ML-r2SCAN+U and HSE06 predicts that Gd2V2O7 (P1, #1) has an absolute value of the hydrostatic piezoelectric charge coefficient of 5.03 pC/N.
ML-DFT (r2SCAN) predicts that CdGa4P4Se (R3m) has an absolute value of the hydrostatic piezoelectric charge coefficient of 0.33 pC/N.
ML-r2SCAN+rVV10 and r2SCAN gives Al2SbAs (I-42d, #122) an absolute value of the hydrostatic piezoelectric charge coefficient of 0.00 pC/N.
ML-r2SCAN+rVV10 and r2SCAN gives V2Cd3Ag6HgTe12 (Pm, #6) an absolute value of the hydrostatic piezoelectric charge coefficient of 1.33 pC/N.
ML-DFT (r2SCAN) gives MnGa4P4S (Pba2) an absolute value of the hydrostatic piezoelectric charge coefficient of 0.43 pC/N.
ML-r2SCAN+rVV10 and r2SCAN predicts that BaSrInGa2AsSe6 (P21) has an absolute value of the hydrostatic piezoelectric charge coefficient of 2.80 pC/N.
ML-r2SCAN+rVV10 and r2SCAN predicts that CaMnBeP2 (P3m1, #156) has an absolute value of the hydrostatic piezoelectric charge coefficient of 2.92 pC/N.
ML-DFT (r2SCAN) predicts that ZnSiAsP (I2_12_12_1, #24) has an absolute value of the hydrostatic piezoelectric charge coefficient of 0.03 pC/N.
ML-r2SCAN and HSE06 gives Ac11Gd9Ga2Sb2O38 (R3, #146) an absolute value of the hydrostatic piezoelectric charge coefficient of 2.49 pC/N.
ML-r2SCAN+U and HSE06 gives Pt2Mn2O7 (P1) an absolute value of the hydrostatic piezoelectric charge coefficient of 2.58 pC/N.
ML-r2SCAN+rVV10 and r2SCAN predicts that Cs2O2 (P-62m, #189) has an absolute value of the hydrostatic piezoelectric charge coefficient of 0.07 pC/N.
ML-r2SCAN+rVV10 and r2SCAN gives AlAs8PS9O4 (I222, #23) an absolute value of the hydrostatic piezoelectric charge coefficient of 2.25 pC/N.
ML-DFT (r2SCAN) gives Li2SrGeO4 (I-42m, #121) an absolute value of the hydrostatic piezoelectric charge coefficient of 0.00 pC/N.
ML-r2SCAN+rVV10 and r2SCAN gives CuCoGa2Te4 (I-4) an absolute value of the hydrostatic piezoelectric charge coefficient of 0.00 pC/N.
ML-r2SCAN+U and HSE06 predicts that Cs2SrV2O7 (P-42_1m, #113) has an absolute value of the hydrostatic piezoelectric charge coefficient of 0.21 pC/N.
ML-DFT (r2SCAN) gives Zn3Al2TeS5 (R3, #146) an absolute value of the hydrostatic piezoelectric charge coefficient of 1.01 pC/N.
ML-DFT (r2SCAN) predicts that NaBaRuH6 (F-43m) has an absolute value of the hydrostatic piezoelectric charge coefficient of 0.00 pC/N.
ML-DFT (r2SCAN) predicts that Cu2GeS3 (Cmc2_1, #36) has an absolute value of the hydrostatic piezoelectric charge coefficient of 0.89 pC/N.
ML-DFT (r2SCAN) predicts that CuAlTeO (Cc, #9) has an absolute value of the hydrostatic piezoelectric charge coefficient of 5.12 pC/N.
ML-r2SCAN+U and HSE06 gives AsNi2ScO6 (R3, #146) an absolute value of the hydrostatic piezoelectric charge coefficient of 1.36 pC/N.
ML-DFT (r2SCAN) gives Ag2SiS3 (Cc, #9) an absolute value of the hydrostatic piezoelectric charge coefficient of 2.04 pC/N.
ML-DFT (r2SCAN) gives CuZn2InS4 (I-42m) an absolute value of the hydrostatic piezoelectric charge coefficient of 0.01 pC/N.
ML-DFT (r2SCAN) gives CaZn3Ga6B2O16 (P1, #1) an absolute value of the hydrostatic piezoelectric charge coefficient of 1.40 pC/N.
ML-DFT (r2SCAN) gives Ba6Y4Ta2S3O15 (Cm, #8) an absolute value of the hydrostatic piezoelectric charge coefficient of 1.89 pC/N.
ML-r2SCAN+U and HSE06 gives La3TiCr2Sb3O18 (P42nm) an absolute value of the hydrostatic piezoelectric charge coefficient of 1.81 pC/N.
ML-DFT (r2SCAN) gives AgInGeS4 (I-4, #82) an absolute value of the hydrostatic piezoelectric charge coefficient of 0.00 pC/N.
ML-r2SCAN+U and HSE06 gives Co4B6O13 (I-43m, #217) an absolute value of the hydrostatic piezoelectric charge coefficient of 0.05 pC/N.
ML-r2SCAN+U and HSE06 gives Rb4La3CeO8 (P1, #1) an absolute value of the hydrostatic piezoelectric charge coefficient of 2.62 pC/N.
ML-DFT (r2SCAN) predicts that Ca2Tb2MgTi3O12 (P1, #1) has an absolute value of the hydrostatic piezoelectric charge coefficient of 14.80 pC/N.
ML-DFT (r2SCAN) predicts that AlIn2GaAg4S8 (I-4, #82) has an absolute value of the hydrostatic piezoelectric charge coefficient of 0.00 pC/N.
ML-DFT (r2SCAN) predicts that Sn3TiO5 (P2_1, #4) has an absolute value of the hydrostatic piezoelectric charge coefficient of 8.61 pC/N.
ML-r2SCAN and HSE06 gives SrGdMgRuO6 (Pc) an absolute value of the hydrostatic piezoelectric charge coefficient of 0.70 pC/N.